ML estimates for real and hypothetical materials (not calculations).

Crystal  Space group  Functional  Reflectance R (hν < E_g)
KS9  C2  ML-r²SCAN and r²SCAN+rVV10  0.13
Sr2Th2Al4P4O21  R3m  ML-HSE  0.08
TlCu16B15Se32  P-3m1  ML-HSE  0.21
Mg2GeSiN4  Pmn2_1  ML-HSE  0.12
CdAlVO4  Imma  ML-HSE  0.11
Ba2TbTaO6  I4/m  ML-HSE  0.11
KLi2Ga2(AlO3)3  P2/c  ML-HSE  0.067
Mn2Al4Te3O18  P-1  ML-HSE  0.11
Ca6AlGaF18  Pba2  ML-r²SCAN  0.036
Tl2CF2  P-3m1  ML-HSE  0.15
NaGdSe2  I-42d  ML-r²SCAN and r²SCAN+rVV10  0.16
MgCd2Te3  Imm2  ML-r²SCAN and r²SCAN+rVV10  0.19